Estimates for ideal, clean interfaces

Cmcm FeAl6(100) on Fm-3m Pb(110) | ML-predicted r2SCAN+rVV10 | work of separation: 1.21 J/m²
SnNb2O6 (100) (C2/c) with a Hf3AlN (001) (Cmcm) overlayer | ML-predicted r2SCAN+rVV10 (remark: this method failed a lab check: work of separation) | work of separation: 1.72 J/m²
film of CuAu (101) on CaSnO3 (001) | ML-predicted r2SCAN+rVV10 (remark: this method failed a lab check: a work of adhesion's change between two substrates) | work of separation: 1.19 J/m²
Ru (0001) (P6_3/mmc) with a HfTe3 (001) (P2_1/m) overlayer | ML-predicted r2SCAN+rVV10 | work of separation: 1.84 J/m²